Estimates from a network trained on simulations for possibly hypothetical materials:

Ho3Bi6I2BrO12 (P4/mmm) by ML-r2SCAN → mh* 0.81 m_e